compound, symmetry, method, static index of refraction (electronic only)
Cs2Na9V3H20, I-4, ML-r2SCAN+rVV10 shifted to the HSE06 gap, 1.75